Machine-learning estimates for known or invented materials (not calculations).

TeS2 (R-3m)
functional: ML-GW (G0W0 from HSE06)
estimated E_g (direct): 1.02 eV

CsPaH₂Br₈ (P-1)
functional: ML-HSE06
estimated E_g (direct): 3.45 eV

Cs₉LiIn₃Sb₃O₁₇ (P2₁2₁2₁)
functional: ML-HSE06
estimated E_g (direct): 3.74 eV

Rb2TlCl3 (Immm)
functional: ML-HSE06
estimated E_g (direct): 4.85 eV

Se2O3F3 (R-3)
functional: ML-HSE06
estimated E_g (direct): 4.31 eV

Pr₂O₃ (P2₁/c)
functional: ML-r2SCANh
remark: 4f levels left out
estimated E_g (direct): 5.13 eV

ordered AlSb₀.₅P₀.₅ (I-42d)
functional: ML-HSE06
estimated E_g (direct): 1.84 eV

Ba₂AlTiTe₅ (Cmc2₁)
functional: ML-r2SCAN+rVV10
estimated E_g (direct): 0.62 eV

Sc₂Be₂Si₂C₃S₃ (P-6)
functional: ML-HSE06
estimated E_g (direct): 1.65 eV

Be2PN3 (Imm2)
functional: ML-HSE06
estimated E_g (direct): 4.99 eV

LaGa₃C₃ (P6₃mc)
functional: ML-HSE06
estimated E_g (direct): 1.10 eV

SbH₃SO₄F₆ (P-1)
functional: ML-r2SCAN+rVV10
estimated E_g (direct): 5.51 eV